At the ML-DFT-r2SCAN level, Bi3Y3Gd4Sr6O23 (P-1) shows a splitting of the top two valence bands of 0.10 eV.
According to ML-DFT-r2SCAN, MgTa2N4 (P-3m1) has a splitting of the top two valence bands of 0.22 eV.
According to ML-DFT-r2SCAN, Sn4CeO10 (R-3m) has a splitting of the top two valence bands of 0.06 eV.
At the ML-DFT-r2SCAN level, barium metatantalate (BaTa2O6) (P4/mmm) shows a splitting of the top two valence bands of 0.00 eV.